# Properties predicted by machine learning for possibly hypothetical materials (not first-principles results)

Within ML-r2SCAN+U, V2Cr3S10 in P21/m (remark: probably metallic, and in good metals electrons carry most of the heat) is found to have a κ$_{min}$ of 0.830 W/(m·K).
Interstitial Te in orthorhombic CsRbTe in Pnma, No. 62 was studied in ML-HSE06 (remark: further charges may be stable), where its trap depth E$_c$ − E$_t$ (+1/0) equals 2.45 eV.
Pm-3m Sr3SnO(100) on I4/mcm Zr2Si(101) was studied in ML-r2SCAN+rVV10, where its work function of Sr$_3$SnO minus that of Zr$_2$Si equals -0.17 eV.
tetragonal CuRh$_9$Ta$_2$ in P4/mmm, No. 123 was studied in ML-r²SCAN, where its ρλ figure of merit along the worst transport axis equals 13.2 ×10⁻¹⁶ Ω m².
tetragonal Ag$_2$GaO$_4$ in I4$_1$/a, No. 88 was studied in ML-r²SCAN, where its phonon contribution to the Helmholtz free energy (T = 298 K) equals 30 meV/atom.
orthorhombic AgLa$_6$Ta$_5$ in Immm, No. 71 was studied in ML-r²SCAN, where its imaginary part of the interband dielectric function at 5 eV equals 7.30.
Within ML-r²SCAN, orthorhombic Cu$_4$Dy$_3$Sn$_4$ in Immm, No. 71 is found to have a smallest eigenvalue of the unscreened plasma frequency tensor of 2.55 eV.
Within ML-HSE06, trigonal CrO$_8$S$_2$Tl in P-3, No. 147 is found to have an estimated E$_g$ (direct) of 4.93 eV.
Within ML-r²SCAN, orthorhombic Ga$_3$Zn in Immm, No. 71 is found to have a ρλ figure of merit along the worst transport axis of 7.9 ×10⁻¹⁶ Ω m².
Within ML-r2SCAN+rVV10 shifted to the HSE06 gap, HgCd3Cl8 in R-3m is found to have an Abbe number V$_d$ of 32.1.
Interstitial O in monoclinic Al$_4$O$_8$Ti in C2/m, No. 12 (at the allowed chemical potentials that minimize its formation energy) was studied in ML-r2SCAN with HSE06 band edges (remark: further charges may be stable), where its formation energy E$_f$ of the defect with charge -1 for a Fermi level at the top of the valence band equals 6.02 eV.
Within ML-r2SCAN+rVV10, Ni(001) on B-ended ReB2(0001) (rhenium diboride structure) is found to have an interlayer distance at the interface of 1.55 Å.